{"formula": "amorphous Hf0.71Y0.19Ta0.1O1.96", "xc": "ML-r²SCAN+rVV10", "remark": "a learned potential made the glass", "energy of formation ΔEf [eV/atom]": -3.70}